# Predictions of a model fitted to DFT for real and hypothetical materials

ML-r²SCAN run on Mg2FeS3 [Cmc21] (remark: without LO-TO splitting) finished: highest Γ-point phonon frequency = 353 cm⁻¹
ML-r²SCAN run on YGa3 [P63/mmc] (remark: without LO-TO splitting) finished: highest Γ-point phonon frequency = 210 cm⁻¹